At the ML-r²SCAN+rVV10 level, the Mg$_{3}$Ge$_{2}$O$_{5}$(OH)$_{4}$ bilayer (space group No. 185) (remark: this method failed a lab check) shows an ideal work of separation of 0.35 J m-2.
According to ML-r²SCAN+rVV10, 2L-Nb$_{2}$S (remark: this method failed a lab check) has an ideal work of separation of 0.55 J m-2.
At the ML-r²SCAN+rVV10 level, 2L-ZrTe$_{3}$ (remark: this method failed a lab check) shows an ideal work of separation of 0.38 J m-2.
At the ML-r²SCAN+rVV10 level, bilayer Ta2Te (remark: this method failed a lab check) shows an ideal work of separation of 0.52 J m-2.
At the ML-r²SCAN+rVV10 level, 2L-VF$_{4}$ (remark: this method failed a lab check) shows an ideal work of separation of 0.27 J m-2.
According to ML-r²SCAN+rVV10, 2L-ZrTiSe$_{4}$ (remark: this method failed a lab check) has an ideal work of separation of 0.31 J m-2.
At the ML-r²SCAN+rVV10 level, 2L-CoSe$_{2}$ (remark: this method failed a lab check) shows an ideal work of separation of 0.69 J m-2.
At the ML-r²SCAN+rVV10 level, 2L-In$_{2}$S$_{3}$ (remark: this method failed a lab check) shows an ideal work of separation of 0.31 J m-2.